These calculated values have been blurred a little, so none is exact

compound, symmetry, case, theory, binding energy associated with In_Si(-1) + Te_Si(+2) → In_Si–Te_Si(+1) [eV]
diamond cubic Si, Fd-3m, In substituting for Si next to a single Te atom replacing Si, approximate HSE06, 1.38